formula	space group	system	functional	remark	result
In4Te3	R-3m	-	ML-GGA-PBEsol	-	predicted band gap 0.00 eV
orthorhombic BiGa$_{3}$S$_{6}$	Fmm2, orthorhombic	-	ML-r2SCAN+rVV10	-	hole effective mass m$_{p}$* 1.89 m_0
triclinic CoTa$_{24}$Ba$_{5}$O$_{66}$	P1, triclinic	-	ML-r²SCAN	-	predicted band gap 2.04 eV
La0.5Bi0.5InO3/LaIn0.5Lu0.5O3 on Ca0.5Pb0.5Zr0.5Ge0.5O3(001)	-	-	an ML model of a dielectric-dependent hybrid with spin–orbit coupling	this method failed a lab check	ΔE$_{v}$ (La$_{0.5}$Bi$_{0.5}$InO$_{3}$ relative to LaIn$_{0.5}$Lu$_{0.5}$O$_{3}$) 0.42 eV
tetragonal Sc$_{2}$GeAt$_{2}$	I-42d, tetragonal	-	ML-r2SCAN+rVV10	-	conduction-band effective mass 0.56 m_0
triclinic Al$_{2}$Ru$_{3}$Si$_{3}$	P-1, triclinic	substitutional vanadium impurity at the Ru site, optimal growth conditions for forming the defect	ML-r2SCAN with HSE06 band edges	further charges may be stable	defect formation enthalpy with the Fermi energy at midgap 0.60 eV
a-C$_{0.53}$B$_{0.25}$N$_{0.22}$ (mass density 3.587 g cm⁻³)	-	-	ML-r2SCAN+rVV10	a learned potential made the glass	Young's modulus of elasticity 723 GPa
Hf$_{3}$Ru/a-SiO$_{2}$ interface	-	-	ML-r²SCAN	a learned potential made the glass	work of adhesion W$_{ad}$ for rigid separation 2.89 J/m2
orthorhombic Ti$_{13}$Hf$_{3}$	Amm2, orthorhombic	-	ML-r²SCAN	-	predicted band gap 0.00 eV
Zn2SnO4	Imma	interstitial K	an ML model of the study of a defect (r2SCAN, against HSE06's band edges)	further charges may be stable	defect formation energy E$_{f}$ (E$_{F}$ at midgap, most favorable chemical potentials) 3.23 eV
LaAs	F-43m	La vacancy	ML-r2SCAN+rVV10 with HSE06 band edges	further charges may be stable	charge-state transition level (+1/0) referenced to the VBM 0.65 eV
Co4Ge5	P21/m	-	ML-r²SCAN	-	B$_{0}$ 150 GPa